ML estimates:

* amorphous Si-P-Al-O (cation ratio Si:P:Al = 89:8:3): ML-r²SCAN+rVV10 (remark: a learned potential made the glass) formation energy per atom -2.91 eV/atom
* Co-Ni-Nb-Si glass (25 at.% Ni, 17 at.% Nb and 11 at.% Si, balance Co): ML-r2SCAN (remark: a learned potential made the glass) formation energy per atom -0.08 eV/atom